Rough figures, taken from calculations and perturbed at random

The (Sc_Hf + Ti_Hf) complex in HfO2 in Pca21 was studied in approximate hybrid DFT (HSE06), where its transition level above valence band (-1/-2) equals 4.25 eV.

Within approximate hybrid DFT (HSE06), the (Ge_Al + Ti_Al) complex in AlN is found to have a transition level above valence band (+1/-1) of 4.35 eV.